A machine-learned model estimated all of the following values to approximate the stated functional; they are not calculations or measurements. Some random noise has been added.

The table lists the ML-estimated r2SCAN work of separation (relaxed separated slabs minus the joined interface, per unit area, with the impurity on its preferred side) for a layer of W(110) on a substrate of RhSi(001) (FeSi structure) with B at 0.92 monolayer coverage sandwiched between them (remark: not checked against measurements) as 2.6 J/m².
In the ML-estimated r2SCAN description of Mo5Si3(101) (W5Si3 structure) coated with TiN(001), with Zr at 2.9 atoms per nm² at the boundary (remark: not checked against measurements), the relaxed separation work is 1.4 J/m².
If ML-estimated r2SCAN is used for Nb(110) bonded to Nb2O5(111) (B-type pentoxide structure) with 13.9 atoms of O per square nanometre in between (remark: not checked against measurements), the resulting relaxed separation energy per unit area is about 1.0 J/m².
Turning to the Ca(111)-on-TaN-ended ε-Fe2N-type Ta2N(-12-11) interface carrying 9.8e14 atoms/cm² of N (remark: not checked against measurements), the ML-estimated r2SCAN work of separation after relaxation amounts to 2.8 J/m2.
The predicted impurity-modified work of separation for an overlayer of Cu3Au(111) on C49-type TiSi2(111) with 3/4 ML of B at the buried interface (remark: not checked against measurements), using ML-estimated r2SCAN, is 1.56 J/m2.
Note on Cu(111) bonded to N-ended TaN(10-12) (tungsten carbide structure) with Cl impurities at 7.8e14 cm⁻² in between (remark: not checked against measurements): work of separation (relaxed, with the impurity staying on whichever surface gives the lower energy) with ML-estimated r2SCAN is about 0.2 J/m2.
Question: For an overlayer of Cu(111) on HfSiO4(101) (zircon structure) with a sheet density of 1.0e15 C atoms per cm² at the buried interface (remark: this method failed a lab check: a work of adhesion's change between two substrates), what is the relaxed work of separation in ML-estimated r2SCAN+rVV10? Answer: 0.3 J/m2.
